Machine-learned estimates follow: all values approximate what the named method would give, and none is a calculation or measurement. Some random noise has been added.

If you need the trapping energy (energy released when the neutral cluster binds one more neutral interstitial) for the vacancy-dopant cluster Al3V in germanium with the Au interstitial attached, ML-predicted HSE06 gives about 4.73 eV.
When the interface between Ta(110) and rhombohedral trifluoride-type AlF3(10-10) containing O at 0.88 monolayer coverage (remark: not checked against measurements) is treated with ML-predicted r2SCAN, the work of separation is about 0.2 J/m2.
Method: ML-predicted HSE06; property: pair binding energy (energy of the isolated neutral defects minus that of the neutral pair); structure: a single Cl interstitial next to Re substituting for Si in silicon; value: about 1.9 eV.
Note on one C atom in an interstitial position bound to the vacancy-centred N4V cluster in silicon (remark: all defects neutral): stepwise interstitial binding energy with ML-predicted HSE06 is 2.03 eV.
Within the ML-predicted r2SCAN approximation, the interfacial work of separation (both surfaces relaxed, impurity retained by the one that binds it more strongly) for Nb(110) deposited over S at an areal density of 2.6 nm^-2 on rutile-type MgF2(101) (remark: not checked against measurements) takes the value 0.3 J/m2.
For Cr at an interstitial site at the interface of SiGe(001) with an overlayer of Rh (remark: an idealized interface), the bulk-to-interface transfer energy (dopant energy at the best interface site minus that in the semiconductor) at the ML-predicted r2SCAN level of theory is -2.35 eV.
ML-predicted HSE06 defect-pair binding energy (all species neutral, positive for attraction) for the Se-on-Ge substitution and Ag at an interstitial site on neighbouring sites in SiGe, ordered as zinc blende (the real alloy is random): about 0.7 eV.
Based on ML-predicted HSE06, the neutral complex binding energy for an extra Au atom between lattice sites as a nearest neighbour of Sr at a site normally held by Y in bixbyite Y2O3 is estimated at 1.92 eV.
When an extra C atom between lattice sites and Al substituting for Ge on neighbouring sites in SiGe, ordered as zinc blende (the real alloy is random) is treated with ML-predicted HSE06, the pair stabilization energy (energy saved by combining two neutral defects into a neutral complex) is 1.6 eV.
In ML-predicted r2SCAN, the dopant segregation energy (best interface site relative to the semiconductor interior, negative if the interface is preferred) associated with Pd at an interstitial site at the interface between Na (bcc) and SiGe(110) (remark: an idealized interface) is -1.30 eV.
Property: pair stabilization energy (energy saved by combining two neutral defects into a neutral complex); system: Ca on the Si sublattice paired with one Pt atom in an interstitial position at nearest-neighbour distance in ZrSiO4 (I41/amd); ML-predicted HSE06 value: 7.38 eV.
The entry for Ni(001)/zinc blende-type SiC(110) with 1.2e15 Mg atoms per square centimetre between film and substrate (remark: not checked against measurements) records the ML-predicted r2SCAN relaxed work of adhesion as about 2.01 J/m2.
As for a substitutional Te atom at the buried interface of Ta2Si (CuAl2 type)-covered Si(001) (remark: an idealized interface), the segregation energy (final minus initial energy as the dopant leaves the semiconductor interior for the best interface site) with ML-predicted r2SCAN comes out at -1.5 eV.
Estimated binding energy (drop in energy from two distant neutral defects to one neutral pair) for N substituting for Si next to the Sc_i defect in silicon (ML-predicted HSE06): 2.03 eV.
The ML-predicted HSE06 prediction for the interstitial trapping energy of Sc at an interstitial site bound to a complex of one vacancy and three B on adjoining lattice sites in Si (Fd-3m) (remark: all defects neutral) is 4.4 eV.
The ML-predicted r2SCAN segregation energy for the Au_i defect at the interface that Ge(001) forms with CaAg (remark: an idealized interface) is -3.7 eV.
